Neural-network predictions for possibly hypothetical materials.

[ML-r2SCAN+rVV10 with HSE06 band edges] hexagonal Tl2SeS2 (space group #176), Se_S, growth conditions giving the lowest defect formation energy (remark: further charges may be stable): formation energy in the 0 charge state with the Fermi level at the valence band maximum = -0.05 eV
[ML-DFT-r2SCAN] hexagonal VInCo6 (space group #187): maximum spin moment within an atomic sphere = 1.87 μB
[ML-DFT-HSE06] triclinic Sc3Bi2RuO9 (space group #2): estimated smallest direct gap = 2.09 eV
[ML-DFT-r2SCAN] Ca2Zr3In15Cu4Ge6 (space group Pmma): plasmonic quality factor −ε_1/ε_2 at 633 nm = 0.28